Estimates for ideal, clean interfaces

ML-predicted r²SCAN+rVV10 gives P2₁/m ZrS₃(001) deposited on F4̄3m ScPtSb(110) an interface separation energy of 0.89 J m⁻². ML-predicted r²SCAN+rVV10 predicts that P3̄1m Ta₂N(101̄0) deposited on Pnma NiGe(011) has an interface separation energy of 2.89 J m⁻². ML-predicted r²SCAN+rVV10 gives Fm3̄m HoTe(100) deposited on P4/mmm CoPt(001) an interface separation energy of 2.81 J m⁻². ML-predicted r²SCAN+rVV10 predicts that the WC-terminated W₂C(110)–Hf(0001) interface (remark: this method has passed no lab check, and failed one on pairs that react) has a work of interfacial separation per unit area of 5.26 J m⁻².